Properties predicted by machine learning for possibly hypothetical materials:

We ran ML-HSE06 with spin–orbit coupling on an Al<sub>0.875</sub>Ga<sub>0.125</sub>As/ZnS<sub>0.4375</sub>Se<sub>0.5625</sub> heterostructure on GaAs(001) (remark: this method failed a lab check) and found that its conduction band offset ΔE<sub>c</sub> (positive if lower in the first layer) is -0.1 eV.
We ran ML-HSE06 with spin–orbit coupling on an In<sub>0.0625</sub>Al<sub>0.5</sub>Ga<sub>0.4375</sub>N/Mg<sub>0.125</sub>Cd<sub>0.1875</sub>Zn<sub>0.6875</sub>O heterostructure on GaN(0001) (remark: this method failed a lab check) and found that its conduction band offset ΔE<sub>c</sub> (positive if lower in the first layer) is -1.0 eV.
When an In<sub>0.125</sub>Ga<sub>0.875</sub>As/In<sub>0.75</sub>Al<sub>0.25</sub>P heterostructure on GaAs<sub>0.5625</sub>Sb<sub>0.4375</sub>(110) is calculated with ML-HSE06 with spin–orbit coupling (remark: this method failed a lab check), the conduction band offset ΔE<sub>c</sub> (positive if lower in the first layer) is 0.5 eV.
When an InP/Hg<sub>0.4375</sub>Mg<sub>0.5625</sub>Se heterostructure on Hg<sub>0.5625</sub>Mg<sub>0.4375</sub>S(001) is calculated with ML-HSE06 with spin–orbit coupling (remark: this method failed a lab check), the conduction band offset ΔE<sub>c</sub> (positive if lower in the first layer) is -0.3 eV.
We ran ML-HSE06 with spin–orbit coupling on a MgS<sub>0.875</sub>Te<sub>0.125</sub>/Zn<sub>0.3125</sub>Mg<sub>0.6875</sub>S<sub>0.875</sub>Se<sub>0.125</sub> heterostructure on Zn<sub>0.5625</sub>Mg<sub>0.4375</sub>S(001) (remark: this method failed a lab check) and found that its conduction band offset ΔE<sub>c</sub> (positive if lower in the first layer) is -0.1 eV.
When Cd0.625Mg0.375Te/Zn0.375Cd0.625Te on CdTe(001) is calculated with ML-HSE06 with spin–orbit coupling (remark: this method failed a lab check), the conduction band offset ΔE<sub>c</sub> (positive if lower in the first layer) is -0.2 eV.
When Si/Si0.59375Ge0.3125Sn0.09375 on Si0.25Ge0.75(001) is calculated with ML-HSE06 with spin–orbit coupling (remark: this method failed a lab check), the conduction band offset ΔE<sub>c</sub> (positive if lower in the first layer) is 0.5 eV.
We ran ML-HSE06 with spin–orbit coupling on an Al<sub>0.0625</sub>Ga<sub>0.9375</sub>P<sub>0.625</sub>Sb<sub>0.375</sub>/In<sub>0.125</sub>Ga<sub>0.875</sub>As<sub>0.6875</sub>Sb<sub>0.3125</sub> heterostructure on GaAs(001) (remark: this method failed a lab check) and found that its conduction band offset ΔE<sub>c</sub> (positive if lower in the first layer) is -0.4 eV.
We ran ML-HSE06 with spin–orbit coupling on MgS/MgS0.25Se0.6875Te0.0625 on GaAs(001) (remark: this method failed a lab check) and found that its conduction band offset ΔE<sub>c</sub> (positive if lower in the first layer) is -0.2 eV.
When In0.8125Ga0.1875As/Cd0.6875Mg0.3125S0.75Te0.25 on InP(001) is calculated with ML-HSE06 with spin–orbit coupling (remark: this method failed a lab check), the conduction band offset ΔE<sub>c</sub> (positive if lower in the first layer) is 0.5 eV.
When an In<sub>0.1875</sub>Al<sub>0.125</sub>Ga<sub>0.6875</sub>As/Si<sub>0.03125</sub>Ge<sub>0.96875</sub> heterostructure on In<sub>0.625</sub>Ga<sub>0.375</sub>P(001) is calculated with ML-HSE06 with spin–orbit coupling (remark: this method failed a lab check), the conduction band offset ΔE<sub>c</sub> (positive if lower in the first layer) is 0.0 eV.
When an In<sub>0.125</sub>Al<sub>0.875</sub>As/Si<sub>0.125</sub>Ge<sub>0.84375</sub>Sn<sub>0.03125</sub> heterostructure on GaAs(110) is calculated with ML-HSE06 with spin–orbit coupling (remark: this method failed a lab check), the conduction band offset ΔE<sub>c</sub> (positive if lower in the first layer) is -0.1 eV.